Properties predicted by machine learning for known or invented materials (not calculations):

Compound  Symmetry  Method  Result
P21/m ZrSe3(001) on top of Pnma MoO3(100)  -  ML-r2SCAN+rVV10 with HSE06 band edges  electron barrier from the substrate into the film 0.56 eV
ZrCo2Sr4O9  P21/m  ML-r2SCAN  DOS effective mass m*_DOS (holes) 8.3 m_e
Cu3In2YSr2O12  P312  ML-r2SCAN+U and HSE06  frequency ω of the strongest infrared-active mode 509 cm⁻¹
Ag5Ti18Mg4La3  P4mm  ML-r2SCAN  vibrational free energy at 50 K 31.5 meV/atom